ML-r2SCAN+U gives the (-111) surface of Mg2Fe3O8 (P-1) a mean in-plane tensile surface stress of 1.5 N/m.
ML-r²SCAN gives the (0001) surface of PbTaS2 (P63/mmc) a mean in-plane tensile surface stress of 0.1 N/m.
ML-r²SCAN gives the (010) surface of AgCa2IO6 (P2_1/c, #14) a mean in-plane tensile surface stress of 0.1 N/m.
ML-r2SCAN+rVV10 gives the (100) surface of La4N2S3 (C2/c, #15) a mean in-plane tensile surface stress of 0.6 N/m.
ML-r²SCAN predicts that the (001) surface of B2AsP (P-4m2, #115) has a mean in-plane tensile surface stress of 2.5 N/m.
ML-r²SCAN gives the (201) surface of Cd2Ag2Sn (P4/mbm) a mean in-plane tensile surface stress of 1.0 N/m.
ML-r²SCAN predicts that the (112) surface of Y2Zr2Ni3Te6As4 (Fmm2, #42) has a mean in-plane tensile surface stress of 1.0 N/m.
ML-r²SCAN predicts that the (10-14) surface of La2GeC (R-3m, #166) has a mean in-plane tensile surface stress of 0.9 N/m.
ML-r²SCAN predicts that the (010) surface of Pr3UN4 (P2/c, #13) has a mean in-plane tensile surface stress of 1.6 N/m.
ML-r²SCAN gives the (311) surface of CaO (Fm-3m) a mean in-plane tensile surface stress of 0.9 N/m.
ML-r²SCAN gives the (110) surface of InAlN2 (I-42d, #122) a mean in-plane tensile surface stress of -0.4 N/m.
ML-r²SCAN predicts that the (210) surface of HfZr3Co4 (Pm-3m) has a mean in-plane tensile surface stress of 2.2 N/m.
ML-r2SCAN+U predicts that the (021) surface of Ca2Nb2O7 (C2/m, #12) has a mean in-plane tensile surface stress of 0.4 N/m.
ML-r2SCAN+rVV10 predicts that the (110) surface of BaS (F-43m, #216) has a mean in-plane tensile surface stress of 0.3 N/m.
ML-r²SCAN gives the (0001) surface of BaGaZn (P6_3/mmc, #194) a mean in-plane tensile surface stress of 0.3 N/m.
ML-r2SCAN+rVV10 gives the (100) surface of Y2ZnAs (Amm2, #38) a mean in-plane tensile surface stress of 0.8 N/m.
ML-r2SCAN+rVV10 predicts that the (111) surface of Fr2NaScBr6 (Fm-3m) has a mean in-plane tensile surface stress of 0.0 N/m.
ML-r²SCAN predicts that the (100) surface of Sm3Pt2Si2 (Cmcm) has a mean in-plane tensile surface stress of 1.4 N/m.
ML-r²SCAN gives the (0001) surface of TaSe (P6_3/mmc, #194) a mean in-plane tensile surface stress of 2.2 N/m.
ML-r²SCAN predicts that the (101) surface of SrMg9Ru2 (I4_1/amd, #141) has a mean in-plane tensile surface stress of 0.6 N/m.
ML-r²SCAN gives the (110) surface of Ca5Ga2 (Ibam, #72) a mean in-plane tensile surface stress of 0.6 N/m.
ML-r²SCAN gives the (101) surface of RbLi2Mg2F7 (I4/mmm) a mean in-plane tensile surface stress of 0.4 N/m.
ML-r²SCAN predicts that the (100) surface of Ti4GaSi (P4/mcc, #124) has a mean in-plane tensile surface stress of 1.4 N/m.
ML-r²SCAN predicts that the (112) surface of Sc2Pt3O3 (P4/mmm, #123) has a mean in-plane tensile surface stress of 2.2 N/m.